Estimates, from a fitted model

For each compound: ML-estimated volume per atom [Å³]; ML-estimated bulk modulus [GPa]; ML-estimated elastic modulus E [GPa]; ML-estimated thermal conductivity [W/(m K)]; ML-estimated enthalpy of formation [eV/at.]
LaNiAsO0.98F0.02: 17.48 100 101 2.8 -2.03
NiCrSe4: 18.57 70 102 2.4 -0.48
cubic Pb3IO6 (#205): 17.56 47 50.0 0.77 -0.92
monoclinic Ca2H8PtO8 (#14): 8.98 56 70 1.7 -1.52
B3CeHS6: 18.59 37 51 2.3 -0.92
DySrO3: 15.15 120 146 2.8 -3.35
Al7Co3O13F: 9.63 200 252 6.9 -2.97
BiNb4KO12: 13.18 120 145 1.5 -2.60
K7AsCr6O24: 16.69 24 29.2 1.5 -1.93
Ca3KH8Br7O4: 18.63 21 27.0 1.0 -1.67
Cs2Hg2ZnCl8: 31.3 16 17.9 0.37 -1.44
Y12Ni5.9Pd0.1Pb: 24.3 60 69 1.2 -0.42
PrC8Br4O2: 22.2 13 16.5 2.0 -0.44
orthorhombic B5Hg2Se2 (#63): 15.80 51 84 6.6 -0.07
Cs2K4Co2O5: 21.5 36 32.1 1.1 -1.44
Sb2Sr4O9: 14.69 110 142 2.1 -2.66